Estimates, from a fitted model

# ML-estimated volume per atom [Å³ per atom]; ML-estimated enthalpy of formation [eV/atom]
KIO2 = 21 -1.08
Gd0.1Sm0.9MnB4 = 10.1 -0.61
Gd2CuSi3 = 19.1 -0.74
BaP3 = 25 -0.79
YbBi2HO4 (space group P4/mmm, tetragonal) = 14.6 -1.88
EuCu2Sb4 = 24 -0.41
Cu3IO14Ru4 = 10.8 -0.95
CdSnN2 = 15.1 0.06
CsSe2Tm = 31 -1.97
CoPMoO5 = 11.7 -2.05
Na2Al2Cu3F14 = 11.5 -2.88
HfSn3 = 23 -0.32
LuFe3B2 = 11.3 -0.41
AsFMnSr = 19.9 -2.10
Nb2O4.5S0.5 = 13.8 -2.68
Cu2AsH12C4I5 = 17.3 -0.11